ML-DFT (r2SCAN) gives GeNb2O6 (C2/c) a mean electron mass of 2.2 electron masses. ML-DFT (r2SCAN) gives SnSrSeO6 (#149) a mean electron mass of 0.5 electron masses. ML-r2SCAN+rVV10 gives Ba6Si2NF (#14) a mean electron mass of 0.5 electron masses. ML-r2SCAN+rVV10 gives C10H16Cl6 (#1) a mean electron mass of 4 electron masses. ML-r2SCAN+U+rVV10 gives Ni2SrBr6 (P-31m) a mean electron mass of 12 electron masses. ML-r2SCAN+U gives Fe9V8O32 (#2) a mean electron mass of 17 electron masses. ML-r2SCAN+U predicts that Li2CaNiF6 (Cmc21) has a mean electron mass of 33 electron masses. ML-r2SCAN+U predicts that CrZnN2O7 (#14) has a mean electron mass of 10 electron masses. ML-r2SCAN+U+rVV10 gives MnSr2Br6 (#53) a mean electron mass of 2.7 electron masses. ML-DFT (r2SCAN) gives Rb3NbO8 (#121) a mean electron mass of 3 electron masses. ML-DFT (r2SCAN) gives H3AuO2 (P42/mnm) a mean electron mass of 0.6 electron masses. ML-DFT (r2SCAN) predicts that WAcSe4F (#155) has a mean electron mass of 1.0 electron masses. ML-DFT (r2SCAN) predicts that Sn9O14 (#13) has a mean electron mass of 0.8 electron masses. ML-DFT (r2SCAN) predicts that NaBiW2O8 (I-4) has a mean electron mass of 1.6 electron masses. ML-DFT (r2SCAN) gives VMnLaBO6 (#8) a mean electron mass of 7 electron masses. ML-DFT (r2SCAN) predicts that NH4Br (#129) has a mean electron mass of 0.4 electron masses. ML-DFT (r2SCAN) predicts that TaAcBa2N4 (#31) has a mean electron mass of 0.6 electron masses. ML-DFT (r2SCAN) gives Na4HF3 (#221) a mean electron mass of 0.9 electron masses. ML-DFT (r2SCAN) predicts that GaTl2MgNaF8 (#225) has a mean electron mass of 0.7 electron masses. ML-DFT (r2SCAN) gives SrSP4 (#11) a mean electron mass of 0.6 electron masses. ML-DFT (r2SCAN) gives Al4Fe2Sr6O15 (#5) a mean electron mass of 27 electron masses. ML-r2SCAN+U predicts that VCaF6 (#12) has a mean electron mass of 12 electron masses. ML-DFT (r2SCAN) gives Cs2HgC2O6 (#121) a mean electron mass of 0.7 electron masses. ML-r2SCAN+rVV10 gives MgAcGeBr (#166) a mean electron mass of 0.5 electron masses.